Surrogate-model predictions

formula & space group & system & method & remark & result \\
\hline
HfO2 & Pca21 & Mn migration by the interstitial mechanism, polar orthorhombic, charge +2 & ML-estimated r²SCAN & - & migration barrier 2.79 eV \\
h-BN & P63/mmc & P on B's site next to interstitial H & estimated HSE & shallow levels aren't counted & E(+/3+) - E$_{VBM}$ 0.03 eV \\
wurtzite zinc oxide & #186 & zinc-site zirconium paired with zinc-site silver & ML-predicted HSE & - & pairing energy (neutral defects, positive = bound) 2.45 eV \\
rutile tin dioxide & - & tin-site antimony paired with tin-site germanium & estimated HSE & - & pairing energy (Fermi level in the middle of the gap, positive = bound) 0.02 eV \\
4H-silicon carbide & - & carbon-site molybdenum paired with carbon-site fluorine & ML-predicted HSE & - & pairing energy (F$_{\mathrm{C}}^{-}$ + Mo$_{\mathrm{C}}^{0}$ ⇌ (F$_{\mathrm{C}}$–Mo$_{\mathrm{C}}$)$^{-}$, positive = bound) 2.06 eV \\
β-gallium(III) oxide & #12 & oxygen-site nitrogen paired with oxygen-site carbon & ML-predicted HSE & - & pairing energy (neutral defects, positive = bound) 1.56 eV \\
sapphire (aluminum oxide) & - & aluminum-site yttrium paired with aluminum-site tin & ML-estimated HSE & - & pairing energy (neutral defects, positive = bound) 0.13 eV \\
ordered ferroelectric HZO & - & chromium hopping between interstitial positions, 3+ charge state & estimated r²SCAN & - & migration barrier 2.67 eV \\
β-silicon nitride & - & phosphorus hopping between interstitial positions, neutral charge state & ML-estimated HSE & - & migration barrier 0.64 eV \\
alpha-quartz silica & #154 & interstitial nitrogen atom paired with silicon-site lutetium & estimated HSE & - & pairing energy (Lu$_{\mathrm{Si}}^{-}$ + N$_{\mathrm{i}}^{-}$ ⇌ (Lu$_{\mathrm{Si}}$–N$_{\mathrm{i}}$)$^{2-}$, positive = bound) -0.73 eV \\
m-zirconium dioxide & - & interstitial copper atom paired with oxygen-site fluorine & estimated HSE & - & pairing energy (F$_{\mathrm{O}}^{0}$ + Cu$_{\mathrm{i}}^{-}$ ⇌ (F$_{\mathrm{O}}$–Cu$_{\mathrm{i}}$)$^{-}$, positive = bound) 0.46 eV \\
fluorite cerium dioxide & - & interstitial hydrogen atom paired with cerium-site barium & estimated HSE & shallow levels aren't counted & E(-/+) - E$_{VBM}$ 0.88 eV \\
alpha-gallium nitride & - & nitrogen-site phosphorus paired with gallium-site copper & ML-predicted HSE & shallow levels aren't counted & E(2+/3+) - E$_{VBM}$ 0.41 eV \\
CuAu-I ordered As$_2$GaIn & - & interstitial lithium atom paired with gallium-site antimony, an ordered alloy & ML-estimated HSE & - & pairing energy (Sb$_{\mathrm{Ga}}^{2+}$ + Li$_{\mathrm{i}}^{+}$ + 2 e⁻ ⇌ (Sb$_{\mathrm{Ga}}$–Li$_{\mathrm{i}}$)$^{+}$, positive = bound) -0.25 eV \\
diamond cubic Si & Fd-3m & Ta on Si's site next to interstitial Cl & ML-estimated HSE & shallow levels aren't counted & E(+/2+) - E$_{VBM}$ 0.51 eV \\
wurtzite aluminum nitride & - & aluminum-site scandium paired with aluminum-site magnesium & ML-estimated HSE & - & pairing energy (neutral defects, positive = bound) 0.04 eV \\
MgO & Fm-3m & Zn on Mg's site next to interstitial Be & surrogate HSE & - & pairing energy (neutral defects, positive = bound) 0.81 eV \\
cubic diamond (carbon) & - & interstitial copper atom paired with arsenic on a lattice site & surrogate HSE & - & pairing energy (As$_{\mathrm{C}}^{+}$ + Cu$_{\mathrm{i}}^{-}$ ⇌ (As$_{\mathrm{C}}$–Cu$_{\mathrm{i}}$)$^{0}$, positive = bound) 2.1 eV \\
zinc blende cadmium telluride & - & cadmium-site niobium paired with cadmium-site sodium & ML-estimated HSE & - & pairing energy (Na$_{\mathrm{Cd}}^{-}$ + Nb$_{\mathrm{Cd}}^{+}$ ⇌ (Na$_{\mathrm{Cd}}$–Nb$_{\mathrm{Cd}}$)$^{0}$, positive = bound) 0.32 eV \\
hexagonal La2O3 & P-3m1 & Be on La's site next to interstitial Li & estimated HSE & shallow levels aren't counted & E(+/2+) - E$_{VBM}$ 0.92 eV \\
zircon-type ZrSiO$_4$ & - & zirconium-site scandium paired with silicon-site potassium & surrogate HSE & - & pairing energy (K$_{\mathrm{Si}}^{2+}$ + Sc$_{\mathrm{Zr}}^{0}$ ⇌ (K$_{\mathrm{Si}}$–Sc$_{\mathrm{Zr}}$)$^{2+}$, positive = bound) 0.91 eV \\
ZB gallium arsenide & - & interstitial chromium atom paired with arsenic-site sulfur & ML-predicted HSE & - & pairing energy (S$_{\mathrm{As}}^{+}$ + Cr$_{\mathrm{i}}^{0}$ + e⁻ ⇌ (S$_{\mathrm{As}}$–Cr$_{\mathrm{i}}$)$^{0}$, positive = bound) 0.35 eV \\
rutile GeO2 & P42/mnm & Be on Ge's site next to interstitial Ni & surrogate HSE & - & pairing energy (Be$_{\mathrm{Ge}}^{-}$ + Ni$_{\mathrm{i}}^{2+}$ ⇌ (Be$_{\mathrm{Ge}}$–Ni$_{\mathrm{i}}$)$^{+}$, positive = bound) 2.07 eV \\
zinc blende GeSi & - & germanium interstitial paired with silicon-site carbon, an ordered alloy & ML-HSE & - & pairing energy (C$_{\mathrm{Si}}^{0}$ + Ge$_{\mathrm{i}}^{0}$ ⇌ (C$_{\mathrm{Si}}$–Ge$_{\mathrm{i}}$)$^{0}$, positive = bound) 1.02 eV \\
rhombohedral LAO & - & interstitial hydrogen atom paired with lanthanum-site niobium & surrogate HSE & - & pairing energy (Fermi level at the conduction band minimum, positive = bound) 0.73 eV \\
2H-molybdenum disulphide & #194 & molybdenum-site tin paired with sulfur-site bromine & ML-estimated HSE & shallow levels aren't counted & E(-/0) - E$_{VBM}$ 0.2 eV \\
bixbyite In2O3 & Ia-3 & S on O's site next to Zn on In's site & ML-HSE & shallow levels aren't counted & E(+/3+) - E$_{VBM}$ 1.42 eV \\
bixbyite scandia & - & interstitial copper atom paired with an interstitial carbon atom & ML-HSE & - & pairing energy (C$_{\mathrm{i}}^{4+}$ + Cu$_{\mathrm{i}}^{+}$ ⇌ (C$_{\mathrm{i}}$–Cu$_{\mathrm{i}}$)$^{5+}$, positive = bound) -0.46 eV \\
zinc-blende InP & F-43m & Be on In's site next to interstitial F & ML-estimated HSE & shallow levels aren't counted & E(-/0) - E$_{VBM}$ 0.9 eV \\